Surrogate-model predictions

ML-estimated r2SCAN+rVV10 run on Fm-3m ScS(100) on Pnma MoGe2(001) finished: work per unit area to separate the interface into two free surfaces = 1.76 J m-2
ML-estimated r2SCAN+rVV10 run on R-3m Ti8C5(01-12) on P4/nmm AcOCl(001) (remark: this method failed a lab check: work of separation) finished: work per unit area to separate the interface into two free surfaces = 0.54 J m-2
ML-estimated r2SCAN+rVV10 run on rutile RuO2(101)/tetragonal Mn2Au(001) stack finished: work per unit area to separate the interface into two free surfaces = 3.62 J m-2
ML-estimated r2SCAN+rVV10 run on hexagonal ZrNi3(0001)/cubic ScSe(100) stack finished: work per unit area to separate the interface into two free surfaces = 1.98 J m-2